Machine-learning estimates for materials that may not exist:

ML-r2SCAN+rVV10 with HSE06 band edges run on Fddd Sc2Te3(001) on F-43m CdTe(110) finished: VBO (Sc₂Te₃ − CdTe) = 0.7 eV
ML-DD-r2SCANH with spin-orbit coupling run on Sr3ZrSe5 in Pmma finished: estimated E_gap = 1.8 eV
ML-r2SCAN run on orthorhombic NaBaH₂F in Pnma finished: shear elastic modulus = 19 GPa
ML-r2SCAN run on hexagonal SmPd₂Pb in P6₃/mmc finished: ħω_p (r²SCAN) = 4.6 eV
ML-HSE06+SOC run on junction between Si and Si₀.₁₈₇₅Ge₀.₇₅Sn₀.₀₆₂₅ grown on Ge(001) (remark: this method failed a lab check) finished: CBO (Si₀.₁₈₇₅Ge₀.₇₅Sn₀.₀₆₂₅ − Si) = 0.8 eV
ML-r2SCAN run on ZnRhO3 in C2/m finished: estimated E_gap = 0.0 eV
ML-r2SCAN+U run on cubic AlGaCoPbF₁₀ in P4̄3m, one aluminum and one cobalt atom with their lattice sites swapped, charge: 0 finished: defect formation energy E_form of a closely spaced antisite pair = 1.1 eV
ML-r2SCAN run on tetragonal AuSbN₂ in I4̄2d finished: bulk modulus B_0 = 96 GPa
ML-HSE06 run on cubic Pb₃CdF₈(100) surface in Pm3̄m, from the bulk band edges finished: IP = 7.5 eV
ML-DD-RSH-CAM run on monoclinic Li₄Ca₂ZnSi₂N₆ in C2/m, aluminum-on-zinc substitution (Al_{Zn}) (remark: further charges may be stable) finished: (0/-1) acceptor level above the valence band = 4.5 eV
ML-r2SCAN run on cubic ordered Sr₀.₅Ca₀.₅Ni₂ in F4̄3m finished: formation energy per atom = 0.0 eV/atom
ML-r2SCAN with HSE06 band edges run on MgAs2 in I4122, O on As's site (remark: further charges may be stable) finished: (0/-1) acceptor level above the valence band = 0.7 eV
an ML model of a learned potential run on glassy arsenic-antimony-selenium (32 at.% As, 6 at.% Sb and 62 at.% Se) finished: density (d) = 4.4 g cm⁻³
ML-r2SCAN run on Na4Zn3Ni2O8 in P-1 finished: Tr(κ_L)/3 of the isotopically pure material at 300 K (BTE, r2SCAN functional) = 5 W m-1 K-1
an ML model of a dielectric-dependent hybrid+SOC run on junction between β-Ga₁.₂₅Al₀.₇₅O₃ and β-Al₀.₂₅In₀.₂₅Ga₁.₅O₃ grown on β-AlIn₀.₅Ga₀.₅O₃(010) (remark: this method failed a lab check) finished: CBO (β-Al₀.₂₅In₀.₂₅Ga₁.₅O₃ − β-Al₀.₇₅Ga₁.₂₅O₃) = -0.7 eV
ML-HSE06 run on amorphous Sb87Sc9Al4 oxynitride with 40% N (remark: a learned potential made the glass) finished: estimated bandgap with tail states = 2.5 eV
ML-HSE06 run on triclinic Tl₂GeS₃ in P1̄, germanium on the sulfur site (Ge_{S}) (remark: further charges may be stable) finished: (0/-1) acceptor level above the valence band = 1.4 eV
ML-r2SCAN run on orthorhombic Sc₂AuAs in Cmcm finished: estimated E_gap = 0.0 eV
ML-HSE06 on a learned potential's paths run on Ga7AlAs8 in F-43m, Al migration by the interstitial mechanism, charge: 3, path: the easiest finished: migration barrier = 1.0 eV
ML-r2SCAN+D4 run on AgSbTe3 in R3m finished: shear elastic modulus = 13 GPa
ML-r2SCAN+U run on triclinic PbCuF₆ in P1̄ finished: m_h* = 5 m_0
ML-r2SCAN+rVV10 run on amorphous Al92Y8 oxide (remark: a learned potential made the glass) finished: formation energy E_f = -3.3 eV/atom
ML-r2SCAN run on monoclinic Ta₄₉Zn₂Fe₈Si₁₅ in C2/m, neutral iron-site vacancy (V_{Fe}), Fe-rich finished: ΔE_f = 1.6 eV
ML-r2SCAN+rVV10 with HSE06 band edges run on Sn(100) on YVO4(100) (zircon structure) finished: electron barrier height = 0.3 eV